Estimated by a model fitted to DFT

When Na substituting for Hf paired with a missing O atom in monoclinic HfO2 (P21/c) is calculated with estimated HSE06, the binding energy of the complex formed via Na_Hf(0) + v_O(+2) → Na_Hf–v_O(+2) is 1.06 eV.